Crystal & Symmetry & System & Theory & Remark & Result \\
\hline
SrZrO$_3$ (strontium zirconate) & Pm$\bar{3}$m & oxygen self-interstitial (O$_\text{i}$), Δμ at the growth limit of lowest defect ΔH$_f$ & ML-r2SCAN with HSE06 band edges & further charges may be stable & defect formation energy at mid-gap 1.18 eV \\
Zn$_3$Cu$_2$Ti$_3$ & Immm & neutral missing zinc atom (VZn), zinc-rich environment & ML-r²SCAN & - & energy of formation 1.72 eV \\
LaTi11O20 & P-1 & - & ML-r2SCAN+U & - & E$_f$ -3.30 eV per atom \\
Ti$_3$Lu$_4$O$_{12}$ & P$\bar{1}$ & - & ML-r2SCAN+U & - & E$_f$ -3.68 eV per atom \\
La2Mo4O11 & R-3c & - & ML-HSE06, on the structure from r2SCAN & - & optical dielectric constant ε$_∞$ calculated with HSE06 6.00 \\
Zr(0001) on ZnO(10−10) (wurtzite structure) & - & - & ML-r2SCAN+rVV10 & this method failed a lab check & work of separation 3.05 J m-2 \\
Ga$_2$Ni$_3$CrV$_2$ & Cmm2 & - & ML-r²SCAN & - & elastic shear modulus 75 GPa \\
In2HfTeO8 & Cmmm & neutral In vacancy, In-rich & ML-r²SCAN & - & energy of formation 9.80 eV \\
HfInAuF$_6$ & P$\bar{1}$ & - & ML-r²SCAN & - & predicted energy band gap 0.38 eV \\
Te-Nb-Hf-O glass (cation ratio Te:Nb:Hf = 49:46:5) & - & - & ML-r2SCAN+rVV10 & a learned potential made the glass & mass density 5.14 g/cm^3 \\
NbNi$_2$Br$_2$ (2L) & - & - & ML-r2SCAN+rVV10 & this method failed a lab check & work of separation 0.296 J m-2 \\
Ca$_3$NaSiS$_3$ & P$\bar{4}$2m & (001) surface & ML-r²SCAN & - & specific surface energy 0.36 J m-2 \\
SrTiO$_3$/La$_{0.5}$Y$_{0.5}$Al$_{0.25}$Sc$_{0.75}$O$_3$ on PbHfO$_3$(001) & - & - & an ML model of a dielectric-dependent hybrid with spin–orbit coupling & this method failed a lab check & electron barrier from SrTiO$_3$ into La$_{0.5}$Y$_{0.5}$Al$_{0.25}$Sc$_{0.75}$O$_3$ 2.49 eV \\
HoHg (110) (Pm$\bar{3}$m)/TiW (100) (Fd$\bar{3}$m) [bcc (100)] interface & - & - & ML-r2SCAN+rVV10 & this method failed a lab check & work of separation 2.83 J m-2 \\
RhRu3 & Pm-3m & Ru migration by the interstitial mechanism, path: the easiest & ML-r2SCAN on a learned potential's paths & - & migration barrier 0.56 eV \\
Al$_2$MgSiP$_4$ & P2$_1$2$_1$2$_1$ & - & ML-r2SCANh & - & static dielectric constant κ 9.5 \\
amorphous Sn46Ga31W13Lu10 oxide & - & - & ML-r²SCAN & a learned potential made the glass & DC dielectric constant 13.6 \\
bilayer SiAs2 & - & - & ML-r2SCAN+rVV10 & this method failed a lab check & work of separation 0.291 J m-2 \\
ScPt/InP (110) metal-semiconductor junction & - & - & ML-r²SCAN & - & γ$_{int}$ 0.15 J m-2 \\
ScPdF$_6$ & P$\bar{1}$ & - & ML-r²SCAN & - & m$_h$* 16.3 mₑ \\
IrHfSb & F$\bar{4}$3m & temperature: 300 & ML-r²SCAN & - & Tr(κ$_L$)/3 of the isotopically pure material at 300 K (BTE, r2SCAN functional) 20.7 W m-1 K-1 \\
In0.375Ga0.625As0.8125Sb0.1875/In0.75Ga0.25As on InP(001) & - & - & ML-HSE06 with spin–orbit coupling & this method failed a lab check & electron barrier from In$_{0.375}$Ga$_{0.625}$As$_{0.8125}$Sb$_{0.1875}$ into In$_{0.75}$Ga$_{0.25}$As -0.20 eV \\
In0.75Ga0.25As0.8125Sb0.1875/In0.5Ga0.5As on InAs(001) & - & - & ML-HSE06 with spin–orbit coupling & this method failed a lab check & electron barrier from In$_{0.75}$Ga$_{0.25}$As$_{0.8125}$Sb$_{0.1875}$ into In$_{0.5}$Ga$_{0.5}$As 0.04 eV \\
Ag$_2$NaSeNO$_3$ & R3c & - & ML-r²SCAN & - & Tr(κ$_L$)/3 of the isotopically pure material at 300 K (BTE, r2SCAN functional) 0.91 W m-1 K-1 \\
OsIn$_2$Sm & Cmcm & (001) surface & ML-r²SCAN & - & specific surface energy 1.16 J m-2 \\
amorphous Sr35As33Fe32 oxynitride with 28% N & - & - & ML-r²SCAN & a learned potential made the glass & formation energy -1.98 eV per atom \\
MgPd (110) (Pm$\bar{3}$m)/Li$_3$N (10$\bar{1}$0) (P6/mmm) & - & - & ML-r2SCAN+rVV10 with HSE06 band edges & this method failed a lab check & Schottky barrier to the conduction band 0.70 eV \\
Re(0001) on WSi2(110) (molybdenum disilicide structure) & - & - & ML-r2SCAN+rVV10 & this method failed a lab check & work of separation 5.10 J m-2 \\
MnCN$_2$ (manganese carbodiimide) & R$\bar{3}$m & manganese-on-nitrogen antisite defect (MnN) & ML-r2SCAN with HSE06 band edges & further charges may be stable & trap level E$_t$ − E$_v$ (+/0) 1.65 eV \\
amorphous Sr75Mg12Si13 oxide & - & - & ML-r²SCAN & a learned potential made the glass & predicted band gap including tail states 3.22 eV \\
Mg$_2$CaSr & P4/mmm & - & ML-r2SCAN, quasi-harmonic to first order & - & r²SCAN orientation-averaged coefficient of linear thermal expansion at 300 K 21.1 ×10⁻⁶ K⁻¹ \\
Fm-3m CaTe(100) on P-3m1 La2O3(0001) & - & - & ML-r2SCAN+rVV10 with HSE06 band edges & - & hole barrier from CaTe into La$_2$O$_3$ 2.27 eV \\